LiFe4N4 (P21/m)
functional: ML-r²SCAN
plasma energy: 1.42 eV

U(Si$_{2}$S$_{6}$)$_{2}$(100) slab (I4$_{1}$/a, no. 88), from the bulk band edges
functional: ML-r2SCAN+rVV10
IP: 6.18 eV

Ru5Ga3 (P63/mcm), (11-22) surface
functional: ML-r²SCAN
work function: 4.71 eV

In$_{0.125}$Al$_{0.875}$As$_{0.5}$P$_{0.5}$/ZnSe heterostructure on a (001) Al$_{0.25}$Ga$_{0.75}$P substrate
functional: ML-HSE06 with spin–orbit coupling
remark: this method failed a lab check
CBO (ZnSe relative to In$_{0.125}$Al$_{0.875}$As$_{0.5}$P$_{0.5}$): 0.29 eV

ZrGa$_{2}$ contact on Si(100), with La segregation
functional: ML-r2SCAN with HSE06 band edges
remark: this method failed a lab check
barrier height Φ$_{Bn}$: 0.21 eV

Au(001) coating on YPO$_{4}$(100)
functional: ML-r2SCAN+rVV10 with HSE06 band edges
barrier height Φ$_{Bn}$: 4.18 eV

Mg$_{7}$CrHf$_{8}$F$_{48}$ (C2/m, no. 12)
functional: ML-PBE0
predicted band gap: 4.42 eV

Ag$_{2}$CdSnTe$_{2}$Se$_{2}$ (P2$_{1}$2$_{1}$2$_{1}$, no. 19), neutral Se vacancy, Se-rich regime
functional: ML-r2SCAN+rVV10
formation enthalpy: 1.63 eV

crystalline TaVN$_{2}$ gate electrode on amorphous HfO$_{2}$
functional: ML-r²SCAN
remark: a learned potential made the glass
work of separation with slabs frozen at the interface geometry: 2.37 J/m^2

MnCr$_{2}$O$_{8}$ (P$\bar{3}$, no. 147), at a temperature of 300 K
functional: ML-r2SCAN+U+rVV10
κ$_{L}$ (isotopically pure): 5.5 W m⁻¹ K⁻¹

NbOCl$_{3}$ (C2, no. 5)
functional: ML-HSE06
ε$_{∞}$: 3.59

Mg4Ru2As (Pnma)
functional: ML-r²SCAN
E$_{form}$: -0.21 eV/atom